Neural-network predictions for possibly hypothetical materials (not simulated directly)

When Ag1 Cs1 Cu3 Lu1 S4 (C2/c, monoclinic) is calculated with ML-DFT (r2SCAN), the electronic permittivity by r2SCAN is 6.58.
When La2 Nb1 O4 (I4/m, tetragonal) is calculated with ML-hybrid DFT (HSE06), the electronic permittivity is 5.54.
When RbAs4F13 (I4/m) is calculated with ML-hybrid DFT (HSE06), the electronic permittivity is 2.22.
When Na2(H2SeO3)(SeO4)·H2O (Cmc21, orthorhombic) is calculated with ML-DFT (r2SCAN), the electronic permittivity is 2.55.
We ran ML-hybrid DFT (HSE06) on La1 N1 O6 S2 Sr4 (P4/mmm, tetragonal) and found that its electronic permittivity is 3.73.
We ran ML-r2SCAN+U and HSE06 on F6 Mn1 Sn1 Sr1 (P3, trigonal) and found that its electronic permittivity is 2.72.
When RbY3Cr2O8(OH)6 (R-3m) is calculated with ML-hybrid DFT (HSE06), the electronic permittivity is 3.07.
We ran ML-r2SCANh on Be4 O21 Sn4 Ta2 Zr2 (R-3, rhombohedral) and found that its electronic permittivity is 4.13.
We ran ML-DFT (r2SCAN) on Bi2 Cu2 O2 S1 Te1 (P4mm, tetragonal) and found that its electronic permittivity is 13.9.
We ran ML-DFT (r2SCAN) on Be4 P2 S1 (P42/nmc, tetragonal) and found that its electronic permittivity by r2SCAN is 7.73.
When Na2 S5 Si2 (Cmcm, orthorhombic) is calculated with ML-hybrid DFT (HSE06), the electronic permittivity is 3.69.
We ran ML-DFT (r2SCAN) on O7 P2 Th1 (Cmcm, orthorhombic) and found that its electronic permittivity is 2.63.